Estimates from a network trained on simulations for known or invented materials (not simulated directly)

MgGe7Te8 in R3m by ML-DFT (r2SCAN) → r2SCAN gap without the coupling 0.63 eV
Y3Cr2Fe7 in R-3m by ML-DFT (r2SCAN) → resistivity times mean free path along best axis 22.2 ×10⁻¹⁶ Ω m²
orthorhombic Ge1 Mn1 Ni14 in Cmmm by ML-DFT (r2SCAN) → spin polarisation of current 59 %
Sc2YMg2Bi4 in C2/m by ML-r²SCAN+rVV10 → interband ε2 (2 eV) 16.0
hexagonal B4 La1 Ti1 in P6/mmm by ML-DFT (r2SCAN) → colour CIELAB (L*) 77.0
Rb2CoF6 in P-3m1 by ML-DFT (r2SCAN) → estimated least direct gap slope with log volume 0.91 eV
trigonal Ba3 Hf1 O9 Zr2 in P3̄m1, 300 K by ML-DFT (r2SCAN) → median speed (heat carriers) 2.84 km/s
trigonal K2 Se5 Te1 Tl2 in P312 by ML-r²SCAN+rVV10 → estimated band gap with spin-orbit coupling 0.79 eV